Estimates from a network trained on simulations for known or invented materials (not calculations)

We ran ML-r²SCAN on orthorhombic WRuAl (111) in Pnma and found that its electron work function is 4.52 eV. We ran ML-r²SCAN on monoclinic HfTi4Mo3 in P2_1 and found that its modulus of rigidity (G) is 37.9 GPa.